These notes report only estimates from a machine-learned model of what the named methods would give, not calculations or measurements. Some random noise has been added.

Using estimated HSE06, we find that the pair stabilization energy (energy saved by combining two neutral defects into a neutral complex) for Cu occupying one Ge site with the C_Ge substitutional defect as its nearest neighbour in germanium is 0.4 eV.
The estimated HSE06 data give the interstitial trapping energy for a single Sb2V defect in Ge (Fd-3m) with the Mn_i defect attached (remark: all defects neutral) as 2.94 eV.
For an empty Ge lattice site adjacent to one Sc atom in place of a host Si atom in SiGe (remark: all defects neutral), the pairwise binding energy at the estimated HSE06 level of theory is about 2.4 eV.
Evaluating the interstitial trapping energy (energy before capture minus energy after, neutral charge states throughout) for the N_i defect held at the vacancy-centred B2V cluster in germanium with estimated HSE06 gives about 3.5 eV.
Within estimated HSE06, the sequential binding energy (energy with which the preformed neutral cluster holds one further neutral interstitial) for interstitial Pt bound to the Se2V complex in Ge (Fd-3m) comes to 2.3 eV.
For a system consisting of SiGe, ordered as zinc blende (the real alloy is random) with interstitial Nb sitting right next to Re substituting for Si, the estimated HSE06 binding energy (neutral pair relative to its separate neutral parts, positive if bound) is 2.6 eV.
Using estimated HSE06, we find that the neutral-pair binding energy (positive when the pair is more stable than its separate neutral parts) for Si containing B at an interstitial site and a substitutional Cl atom as nearest neighbours is about 3.78 eV.
Estimated HSE06 puts the interstitial-to-cluster binding energy for germanium containing interstitial B attached to a vacancy decorated with two Sb on adjacent substitutional sites (remark: all defects neutral) at 4.79 eV.
The estimated HSE06 prediction for the attachment energy (one extra neutral interstitial joining a neutral cluster, positive if bound) of the defect in Ge made by adding a single vanadium interstitial to a vacant site bordered by four Te in substitutional positions is 1.0 eV.
The binding energy (energy released when two neutral defects form a neutral pair) for the nearest-neighbour configuration of a substitutional C atom and one Ru atom in an interstitial position in germanium, according to estimated HSE06, is about 1.0 eV.
Modelling a complex of one Se atom in place of a host Si atom and C substituting for Si at nearest-neighbour separation in SiGe (F-43m) (remark: all defects neutral) with estimated HSE06, one finds that the defect-pair binding energy is 0.9 eV.
Within estimated HSE06, the binding energy (energy released when two neutral defects form a neutral pair) for silicon containing interstitial W and Ni substituting for Si as nearest neighbours comes to about 2.6 eV.
Estimated pair dissociation energy (energy needed to split the neutral pair into isolated neutral defects) for Cr substituting for Si adjacent to Sn at a site normally held by Ge in SiGe, ordered as zinc blende (the real alloy is random) (estimated HSE06): about 0.16 eV.
Within the estimated HSE06 approximation, the interstitial-to-cluster binding energy for the complex formed when the B_i defect joins a monovacancy with three Ga substituted in its first shell in Si (Fd-3m) (remark: all defects neutral) takes the value 4.7 eV.
For the first-neighbour pair formed by the Nb_i defect and a substitutional Sn atom in Si, we find the estimated HSE06 neutral-state binding energy to be 0.8 eV.
